Formula & Method & Remark & VBM of β-Al$_{0.75}$In$_{0.25}$GaO$_3$ relative to β-Al$_{0.5}$In$_{0.25}$Ga$_{1.25}$O$_3$ [eV] \\
\hline
interface of β-Al$_x$In$_{1-x}$GaO$_3$ (x = 0.75) with β-Al$_{0.5}$In$_{0.25}$Ga$_{1.25}$O$_3$ grown on β-In$_{0.25}$Ga$_{1.75}$O$_3$(010) & an ML model of a dielectric-dependent hybrid + spin-orbit coupling & this method failed a lab check & -0.1 \\